Approximate values from a learned model for real and hypothetical materials (not first-principles results):

Q: What does ML-r²SCAN give for Ba14Sr7Sn6Ge3 [P63mc]?
A: The estimated band gap is 0.18 eV.

Q: What does ML-r²SCAN give for Cs3B6Te2Ge4 [P4mm, tetragonal]?
A: The estimated band gap is 0.00 eV.